Machine-learning estimates for materials that may not exist (not calculations).

ML-r²SCAN run on CoDy6Te2 (#189), (21-30) surface plane finished: work function = 3.0 eV
ML-r²SCAN run on RuTiAgO6 (#65), (010) surface plane finished: work function = 6.7 eV
ML-r²SCAN run on Au7Ag4Rh (#2), (122) surface plane finished: work function = 4.9 eV
ML-r²SCAN run on GaZnZr (#194), (10-12) surface plane finished: work function = 4.1 eV
ML-r²SCAN run on Mg2Pd8P (P4/mmm), (211) surface finished: work function = 4.6 eV
ML-r²SCAN run on WTi15Si16 (#8), (001) surface plane finished: work function = 4.0 eV
ML-r²SCAN run on Ni15SnGe4 (P4/mmm), (111) surface finished: work function = 4.6 eV
ML-r²SCAN run on Hf2Ge3Pd3 (#47), (112) surface plane finished: work function = 4.5 eV
ML-r²SCAN run on GaHf2 (#139), (110) surface plane finished: work function = 4.2 eV
ML-r²SCAN run on In2Rh2Ba (#129), (111) surface plane finished: work function = 3.3 eV
ML-r²SCAN run on Y3Ca (#194), (10-11) surface plane finished: work function = 3.0 eV
ML-r²SCAN run on Ru2Fe7Sc3 (#8), (010) surface plane finished: work function = 3.8 eV